ML estimates for real and hypothetical materials (not calculations)

monoclinic Ca2CuF14GeIn2 [P2_1, no. 4] / ML-r2SCAN+U / estimated direct-gap volume deformation potential a_V: 0.97 eV
Ag2HgI2 [C2/m] / ML-DFT-r2SCAN / estimated direct-gap volume deformation potential a_V: 1.85 eV
orthorhombic As2K2Si [Ibam, no. 72] / ML-r2SCAN+rVV10 / estimated direct-gap volume deformation potential a_V: -0.18 eV
monoclinic CsF4Rh [C2/c, no. 15] / ML-DFT-r2SCAN / estimated direct-gap volume deformation potential a_V: -0.93 eV
Cs3LiCrO9 [Pn-3] / ML-DFT-r2SCAN / estimated direct-gap volume deformation potential a_V: -0.24 eV
monoclinic AgH3Hf2N6O2 [P2_1/c, no. 14] / ML-r2SCAN+rVV10 / estimated direct-gap volume deformation potential a_V: 3.11 eV
monoclinic O3RuSe [P2_1/m, no. 11] / ML-r2SCAN+rVV10 / estimated direct-gap volume deformation potential a_V: -0.10 eV
rhombohedral H2Ni2O3 [R-3m, no. 166] / ML-r2SCAN+U / estimated direct-gap volume deformation potential a_V: -2.93 eV